Estimates, from a fitted model

# ML-estimated band gap [eV]; ML-estimated highest phonon frequency [cm⁻¹]; ML-estimated volume per atom [Å³]; ML-estimated enthalpy of formation [eV/atom]
La0.7Nd0.3O3Ag3 = 2.17, 533, 16.1, -1.46
NaVCuO4 = 2.00, 882, 11.9, -1.96
BaTi4As6SeO26 = 3.17, 1030, 13.5, -2.09
Ga1.92In0.08Se3 = 2.25, 295, 25, -0.82
Ba0.8Sn0.2Te0.59Se0.41 = 1.63, 153, 37, -1.72
Sr3GeTe4 = 1.69, 152, 34, -1.42
Ba2Cr2Se5 = 0.94, 264, 25, -1.40
Sr5ScGe6SbO21 = 4.85, 919, 14.3, -2.61
RbMg2Ta3O10 = 4.10, 929, 13.5, -3.02
Zn0.5Cd0.5Cl2 = 5.52, 294, 26, -1.38
SmFeO2.6S0.4 = 1.62, 691, 13.0, -2.63
CsCd2GaTe4 = 1.80, 218, 36, -0.66
BaIn2Te2 = 0.73, 143, 35, -0.91
RbInTe2 = 1.88, 179, 37, -0.81
Pb0.4Ca0.3Sr0.3Mo0.95W0.05O4 = 3.49, 908, 14.2, -2.30
TlIn0.46Al0.54Te2 = 1.06, 307, 32, -0.46
K3Al2P3S12 = 3.20, 614, 25, -1.00
MnBrO = 2.28, 676, 19.1, -1.49
Sn0.37Ge0.63Se = 0.96, 220, 24, -0.36
Eu2FeO4F = 2.57, 656, 12.9, -3.05
Gd1.2Sc0.8Se3 = 1.16, 252, 24, -2.02
Co2GeF6 = 4.68, 603, 12.8, -2.30
CrTeSe4 = 0.64, 275, 24, -0.31
Sr2YTaSe6 (space group Fm-3m) = 1.19, 255, 27, -1.72
Zn0.9Ni0.1O (space group P63mc) = 3.28, 597, 11.8, -1.75
In0.9Ga0.1As = 0.48, 237, 27, -0.30
Lu0.13Dy0.87VO4 = 3.68, 891, 13.4, -3.18
Se0.6S0.4 = 2.08, 365, 27, 0.01
Si0.4Ti0.6O2 (space group P42/mnm) = 3.25, 918, 9.5, -3.18
BaSc2Se4 (space group Pnma) = 1.75, 277, 26, -2.07
Bi2Se0.5S0.5I2O11 = 3.67, 978, 15.1, -0.90
Ag2Mo2Te1.9Re0.1O11 = 3.01, 961, 14.3, -1.37